Estimates, from a fitted model

ML-estimated band gap [eV]:
OFN: 4.4
Nd₀.₄Pr₀.₆CoO₂.₉₈₅: 0.9
Re3S4Cl: 1.8
PbSe₀.₉₁S₀.₀₉: 0.23
NaAlS₁.₁Se₀.₉ (#166): 3.6
C₅H₃Pt: 2.5
Rb0.5K0.5LuS2: 3.9
Bi2 O2 S3 Sr2: 1.8
EuMg2As2: 1.2
Ba2 Sb1 Se5 Tb1: 1.8
CsAsS2: 2.6
SbOI: 2.3
As2Te2.8P0.2: 0.72
LiNb₀.₂Ta₀.₈O₃: 4.2
C2 Cr1 N2 S2: 2.5
Cd1 Li2 Se6 Sn2: 1.9
Bi₀.₈₂In₁.₁₈Te₂S: 0.59
CdGe₀.₀₁O₀.₉₉: 2.5
As1 C3 In5: 0.8
Ge1 O10 Ru6: 0.8
Ag3 Cr1 F12 Fe3 S3: 2.5
Br2 S7: 2.5
Nd1.46La0.54Zr2Se7: 0.9
Pb0.94Cd0.06Se: 0.26